Surrogate-model predictions for possibly hypothetical materials (not simulated directly).

When the (001) face of Se₄SiB (P4/mcc) is calculated with ML-r²SCAN, the surface energy γ is 0.1 J m⁻².